crystal	space group	system	theory	result
orthorhombic V2CaSrO7(100) surface	Pnma	from the bulk band edges	ML-r2SCAN meta-GGA	ionisation energy 7.41 eV
Cu	P63/mmc	dilute Zr solute	ML-r2SCAN meta-GGA	solution energy relative to the elemental solute 0.57 eV
double perovskite MnCoLa2O6(001) surface	P2_1/c	-	ML-r2SCAN meta-GGA	ionisation energy 3.99 eV
cubic Pt2Ti4Te	Fd-3m	Pt_Ti + Ti_Pt antisite pair, charge: 0	ML-r2SCAN meta-GGA	energy cost of swapping two nearby atoms 1.56 eV
hexagonal Y3NaGeS7	P6_3	at T = 300 K	ML-r2SCAN meta-GGA	lattice thermal conductivity κl in the absence of isotopic disorder 1.79 W/(m·K)
orthorhombic BiIn2TiZr4Se9	Imma	-	ML-r2SCAN+rVV10	formation enthalpy -1.18 eV atom⁻¹
rutile-structured GeO2(100) with a Cr(110) overlayer	-	-	ML-r2SCAN+rVV10 with HSE06 band edges	n-SBH 0.18 eV
AlF3(10−10) with a Pb(111) overlayer	-	-	ML-r2SCAN+rVV10 with HSE06 band edges	n-SBH 1.60 eV